1L-SnSe contacted by WSi2 (110) by ML-r²SCAN+rVV10 → unrelaxed work of separation 1.54 J/m²